Formula  Space group  System  Functional  Remark  Result
Ge/In0.9375Al0.0625P on GaAs(001)  -  -  ML-HSE06+SOC  this method failed a lab check  conduction-band offset (In0.9375Al0.0625P minus Ge) -0.01 eV
VNi3P3 (001)  No. 62  -  ML-r²SCAN+rVV10  -  E_vac − EF 5.16 eV
TbAs(100) contact on CaMnO3(010)  -  -  ML-r²SCAN+rVV10 with HSE06 band edges  this method failed a lab check; 4f levels left out  Schottky barrier Φn -0.17 eV
Mg2PdAgSb2  P-6m2  -  ML-r²SCAN+rVV10  -  G 20.8 GPa
Rh  No. 194  dilute Cu impurity  ML-DFT-r2SCAN  -  enthalpy of solution from the pure element 0.26 eV
CsCuHfSe3  No. 139  V_Cu^{0}, Cu-rich limit  ML-DFT-r2SCAN  -  defect formation energy 0.33 eV
MgAl2Se4(0001)/MgCN2(01-12) heterojunction  -  -  ML-r²SCAN+rVV10 with HSE06 band edges  -  valence-band offset (MgAl2Se4 minus MgCN2) 0.72 eV
1L-WSe2/TaSe2  -  -  ML-r²SCAN+rVV10 with HSE06 band edges  this method failed a lab check  Schottky barrier Φn 1.82 eV
amorphous Si40As17Se43 (at.%)  -  -  ML-r²SCAN+rVV10  a learned potential made the glass  modulus of elasticity in tension 24.0 GPa
KLiBeF4  No. 173  -  ML-DFT-r2SCAN  -  average electron effective mass 0.66 m0
CsMoO4  No. 88  -  ML-DFT-r2SCAN  -  average electron effective mass 11.4 m0
Ba6CaAg2N2  No. 12  -  ML-r²SCAN+rVV10  -  predicted Eg 0.00 eV
Pb3O2(OH)2  No. 161  -  ML-DD-r²SCANH with spin-orbit coupling  -  predicted Eg 3.73 eV
amorphous (SiO2)0.795(La2O3)0.157(Al2O3)0.048  -  -  ML-DFT-r2SCAN  a learned potential made the glass  predicted bandgap with tail states 4.50 eV
Cs2PoI4Br2  No. 70  -  ML-r²SCAN+rVV10  -  average electron effective mass 0.48 m0
Na(110)/CaMoO4(112) interface  -  -  ML-r²SCAN+rVV10 with HSE06 band edges  -  Schottky barrier Φn 0.26 eV